Machine-learning estimates, not calculations

alpha-quartz SiO2, one Sn atom in place of a host Si atom and a single Fe interstitial on neighbouring sites | ML-HSE06 | binding energy (positive if they attract) (Sn_Si(0) + Fe_i(0) → Sn_Si–Fe_i(0)): 0.99 eV
β-Ga2O3 (space group C2/m), Se_O-Na_i pair | ML-HSE06 (remark: shallow levels aren't counted) | ε(+3/+1) − E_V: 1.14 eV
ZrO2 (space group P21/c), Si atom at an interstitial site, q = -2, monoclinic | ML-r2SCAN | migration enthalpy: 2.01 eV
litharge-type SnO, Cu_Sn-Cu_i pair | ML-estimated HSE06 (remark: shallow levels aren't counted) | transition level above valence band (+1/0): 0.01 eV